Machine-learning estimates, not calculations

estimated HSE06 predicts that Ge on Si's site next to interstitial Cu in 3C-SiC has a binding energy of the pair in charge state +1 of 0.08 eV.